Machine-learning estimates, not calculations

Calculations on the Mg_C-Cl_i complex in cubic diamond (C) with ML-predicted HSE06 (remark: shallow levels aren't counted) yield an acceptor level (0/−1) above Ev of 2.66 eV. With ML-HSE06, we obtain for the Ta_Hf-W_Hf complex in o-HfO2 [Pca21, #29] (remark: shallow levels aren't counted) an acceptor level (0/−1) below Ec of 1.35 eV. Calculations on Mn migration by the interstitial mechanism in Sc2O3 [Ia-3] (bixbyite, charge +2) with ML-predicted r2SCAN yield a migration barrier of 1.05 eV. Calculations on the S_Si-Mn_i complex in 3C-SiC with ML-predicted HSE06 yield an Eb (EF at midgap, isolated defects minus complex) of 0.05 eV. Calculations on the B_Ge-N_i complex in zinc-blende SiGe (ordered alloy) with ML-HSE06 yield an Eb ((B_Ge-N_i)^{0} from B_Ge^{-1} + N_i^{+1}, isolated defects minus complex) of 1.05 eV. With ML-r2SCAN, we obtain for Co_i diffusion in rutile SnO2 [P42/mnm, #136] (q = +1) a migration barrier of 0.43 eV. Calculations on the C_N-C_Si complex in beta-Si3N4 with ML-estimated HSE06 (remark: shallow levels aren't counted) yield a triple donor level (+3/+2) above Ev of 0.05 eV. Calculations on Zr_i diffusion in rhombohedral LaAlO3 [R-3c, #167] (q = +4) with ML-r2SCAN yield a migration barrier of 2.76 eV. Calculations on Ag on Si's site next to interstitial Cr in diamond cubic Si [Fd-3m] with estimated HSE06 (remark: shallow levels aren't counted) yield a donor level (+1/0) below Ec of 0.73 eV. Calculations on the Li_Ga-Cu_i complex in α-GaN with surrogate HSE06 (remark: shallow levels aren't counted) yield an acceptor level (0/−1) above Ev of 1.78 eV. With ML-predicted HSE06, we obtain for the Li_Zr-Mg_Zr complex in monoclinic ZrO2 an Eb ((Li_Zr-Mg_Zr)^{-3} from Li_Zr^{-1} + Mg_Zr^{-2}, isolated defects minus complex) of 0.42 eV. With ML-estimated HSE06, we obtain for the Ba_Ga-Ga_As complex in cubic GaAs an Eb ((Ba_Ga-Ga_As)^{+2} from Ba_Ga^{+1} + Ga_As^{+1}, isolated defects minus complex) of 1.05 eV. Calculations on the Ge_In-S_P complex in zinc-blende InP with ML-predicted HSE06 yield an Eb ((Ge_In-S_P)^{0} from Ge_In^{+1} + S_P^{+1} + 2 e⁻, isolated defects minus complex) of -0.26 eV. With estimated HSE06, we obtain for vacancy-assisted diffusion of substitutional carbon on gallium sites in zinc-blende GaSb [F-43m, #216] (q = 0) a migration barrier of 2.32 eV. With ML-HSE06, we obtain for the C_O-C_O complex in Cu2O [Pn-3m, #224] an Eb (EF at the VBM, isolated defects minus complex) of 1.69 eV. With ML-estimated HSE06, we obtain for C on O's site next to Y on Ga's site in β-Ga2O3 [C2/m] an Eb ((C_O-Y_Ga)^{0} from C_O^{0} + Y_Ga^{0}, isolated defects minus complex) of -0.67 eV. Calculations on the In_Zn-P_Zn complex in zincite (ZnO) with ML-HSE06 yield an Eb ((In_Zn-P_Zn)^{+4} from In_Zn^{+1} + P_Zn^{+3}, isolated defects minus complex) of -1.26 eV. Calculations on the Ga_S-V_W complex in tungstenite (WS2) [P63/mmc, #194] with ML-predicted HSE06 yield an Eb ((Ga_S-V_W)^{-2} from Ga_S^{-1} + V_W^{-1}, isolated defects minus complex) of 2.19 eV. With ML-estimated HSE06, we obtain for the Al_O-Al_i complex in α-Al2O3 [R-3c, #167] (remark: shallow levels aren't counted) a transition level (+6/+4) above Ev of 2.7 eV. Calculations on the O_Si-Sc_Hf complex in hafnon (HfSiO4) with ML-predicted HSE06 yield an Eb (neutral pair from neutral constituents, isolated defects minus complex) of 2.05 eV. With ML-estimated r2SCAN, we obtain for vacancy-assisted diffusion of substitutional gold on carbon sites in rock-salt TaC [Fm-3m, #225] a migration barrier of 5.54 eV. With ML-estimated HSE06, we obtain for Ge on Sn's site next to K on Sn's site in α-SnO [P4/nmm] an Eb (neutral pair from neutral constituents, isolated defects minus complex) of 0.15 eV. Calculations on the F_O-Si_Zn complex in InGaZnO4 [P2/m, #10] (ordered alloy) with ML-HSE06 yield an Eb (neutral pair from neutral constituents, isolated defects minus complex) of -0.77 eV. Calculations on the Y_Zn-Mn_i complex in zinc-blende ZnSe with estimated HSE06 (remark: shallow levels aren't counted) yield a donor level (+1/0) below Ec of 0.41 eV.